Machine-learning estimates, not calculations

We ran surrogate HSE06 on a complex of an Y atom occupying a Mo site and a C interstitial in bulk 2H-MoS2 and found that its binding energy (positive if they attract) (Y_Mo(-1) + C_i(+1) → Y_Mo–C_i(0)) is 1.75 eV. We ran ML-predicted HSE06 on a complex of a B atom occupying a Hf site and N in place of one O atom in monoclinic HfO2 and found that its binding energy when E_F lies at the conduction band's bottom is -0.46 eV. We ran surrogate HSE06 on an As_Ge substitution paired with a chromium atom at an interstitial site in diamond-cubic Ge (space group Fd-3m) and found that its binding energy (positive if they attract) (As_Ge(+1) + Cr_i(+1) → As_Ge–Cr_i(+2)) is -0.18 eV. When a Mn_In substitution paired with a Mo_In substitution in bixbyite In2O3 is calculated with ML-predicted HSE06, the fixed-charge binding energy for Mn_In(0) + Mo_In(+2) → Mn_In–Mo_In(+2) is 0.23 eV.